## amorphous (HfO2)0.659(La2O3)0.117(ZrO2)0.223
ML-r2SCAN+rVV10 results
remark: a learned potential made the glass
elastic modulus: 127 GPa

## Na2S (Fm-3m), N_S
ML-r2SCAN with HSE06 band edges results
remark: further charges may be stable
(+/0) donor level above the valence band: 1.14 eV

## La5Th2RhC6 (R3m)
ML-r²SCAN results
orientation-averaged linear expansion coefficient α(300 K): 7.9 10⁻⁶/K

## Tl2Cu4B4As5S12 (P312)
ML-r2SCAN+rVV10 results
remark: without LO-TO splitting
ω_max(Γ): 871 cm-1